Crystal; Symmetry; Case; Functional; Remark; Result
zinc blende AgCl; -; (110) face; ML-r2SCAN; -; E_vac − E_VBM 6.5 eV
VIn2PSe2; I-4m2; -; ML-r2SCAN; -; estimated bandgap energy 0.0 eV
a-Si0.5B0.36Al0.14O1.75; -; -; ML-r²SCAN+rVV10; a learned potential made the glass; dens. 2.1 g/cm^3
amorphous Nb40Ti26Ta19Ba15 oxide; -; -; ML-r²SCAN+rVV10; a learned potential made the glass; dens. 5.2 g/cm^3
Rh2SiSe5; Cm; -; ML-r²SCAN and r²SCAN+rVV10; -; high-frequency dielectric constant 14
Cs2InSb2; Pnma; -; ML-HSE06; -; estimated bandgap energy 1.4 eV
ScAu3Mg2; Cmmm; -; ML-r2SCAN; -; modulus of rigidity 35 GPa
V4CoIr4; I4/mmm; (100) face; ML-RPBE; -; energy of adsorption of CO (GGA-RPBE) -2.0 eV
crystalline Mo3AlC4 on amorphous HfSiO4; -; -; ML-r2SCAN; a learned potential made the glass; work of adhesion Wad for rigid separation 1.2 J/m²
Eu2TeSe2; I4/mmm; neutral V(Eu) center, Eu-rich; ML-r²SCAN+rVV10; -; defect formation energy 6.2 eV
a-Ga0.52Al0.39Sn0.09O1.54; -; -; ML-r²SCAN+rVV10; a learned potential made the glass; ΔEf -2.4 eV/atom
a-Hf0.53Ta0.24Ge0.23O2.12; -; -; ML-r²SCAN+rVV10; a learned potential made the glass; ΔEf -3.1 eV/atom